Output of a DFT surrogate for materials that may not exist (not calculations).

We ran ML-HSE06 + SOC on the interface of In0.25Ga0.75N with Mg0.25Zn0.75O (substrate: ZnO(0001)) (remark: this method failed a lab check) and found that its valence band step from the second layer to the first layer is 0.4 eV. We ran ML-HSE06 + SOC on the interface of CdSe with In0.1875Ga0.8125As (substrate: InP(001)) (remark: this method failed a lab check) and found that its valence band step from the second layer to the first layer is -0.8 eV. We ran ML-HSE06 + SOC on GaAs0.25Sb0.75/In0.1875Al0.8125As0.6875Sb0.3125 on GaAs(001) (remark: this method failed a lab check) and found that its valence band step from the second layer to the first layer is 0.8 eV. When GaAs0.5625P0.4375/Zn0.0625Cd0.9375S on Zn0.0625Cd0.9375S(110) is calculated with ML-HSE06 + SOC (remark: this method failed a lab check), the valence band step from the second layer to the first layer is 1.4 eV.